Estimates for ideal, clean interfaces

Fm-3m YB12(111) on Fm-3m Au(111) | estimated r²SCAN+rVV10 | separation work 2.49 J/m2
Fm-3m HfN(100) on Pm-3m YPt3(100) | estimated r²SCAN+rVV10 | separation work 3.81 J/m2
Fd-3m ZnFe2O4(100) on Ibam SiSe2(110) | estimated r²SCAN+rVV10 | separation work 0.37 J/m2
Fm-3m HfB12(110) on Cmcm TiSi2(010) | estimated r²SCAN+rVV10 | separation work 4.25 J/m2
P42/mnm GeO2(101) on F-43m SiC(110) | estimated r²SCAN+rVV10 | separation work 3.23 J/m2
P21/c Pd7Se2(001) on P213 ZrOS(110) | estimated r²SCAN+rVV10 (remark: this method failed a lab check: work of separation) | separation work 1.49 J/m2
Ca(001) on B-ended MgB2(0001) (aluminium diboride structure) | estimated r²SCAN+rVV10 (remark: this method has passed no lab check, and failed one on pairs that react) | ideal work of separation (W_sep) 3.44 J/m2
P21/m ZrTe3(001) on Cmcm BaZnOS(110) | estimated r²SCAN+rVV10 (remark: this method failed a lab check: work of separation) | separation work 0.51 J/m2
P-62m Pd2Si(10-10) on Pnma BaCl2(100) | estimated r²SCAN+rVV10 (remark: this method failed a lab check: work of separation) | separation work 0.58 J/m2
P63/mmc Ti2InN(0001) on R-3c Al2O3(01-12) | estimated r²SCAN+rVV10 (remark: this method failed a lab check: work of separation) | separation work 2.44 J/m2
P63/mmc PtSn(10-10) on Pnma BaCO3(001) | estimated r²SCAN+rVV10 (remark: this method failed a lab check: work of separation) | separation work 0.63 J/m2
Fm-3m Ir(111) on P6322 Ni3N(10-11) | estimated r²SCAN+rVV10 | separation work 4.54 J/m2
Pd(111)/B2O3(01−11) stack | estimated r²SCAN+rVV10 (remark: this method failed a lab check: a work of adhesion's change between two substrates) | ideal work of separation (W_sep) 0.48 J/m2
I4/mmm Pt2Si(112) on P4/nmm TaMoN(001) | estimated r²SCAN+rVV10 | separation work 1.88 J/m2
Fm-3m AcH2(110) on P63/mmc Ta2GaC(0001) | estimated r²SCAN+rVV10 | separation work 1.67 J/m2
Pm-3n Nb3Ge(110) on C2/m HgCdO2(11-1) | estimated r²SCAN+rVV10 (remark: this method failed a lab check: work of separation) | separation work 4.11 J/m2
P213 PtAl(111) on Fm-3m Tl2PtCl6(111) | estimated r²SCAN+rVV10 (remark: this method failed a lab check: work of separation) | separation work 1.02 J/m2
Fm-3m Co2FeAl(111) on F-43m BAs(111)A | estimated r²SCAN+rVV10 (remark: this method failed a lab check: work of separation) | separation work 3.9 J/m2
Cmcm ZrSi2(001) on I4/mmm In(110) | estimated r²SCAN+rVV10 | separation work 1.46 J/m2
Im-3m W(100) on I4/m Ti5Se4(100) | estimated r²SCAN+rVV10 | separation work 2.81 J/m2
Cmc21 K2S3(100) on P42/nmc HfO2(100) | estimated r²SCAN+rVV10 | separation work 0.77 J/m2
Cmce Ga(100) on Fm-3m Au(111) | estimated r²SCAN+rVV10 | separation work 1.81 J/m2
C2/m BaBiO3(010) on F-43m LuNiSb(110) | estimated r²SCAN+rVV10 | separation work 2.83 J/m2
Pm-3m SrHg(100) on Pa-3 RuTe2(100) | estimated r²SCAN+rVV10 (remark: this method failed a lab check: work of separation) | separation work 1.5 J/m2